Estimates, from a fitted model

Short answer: ML-estimated fusion temperature of CsCuF3 is 800 kelvin.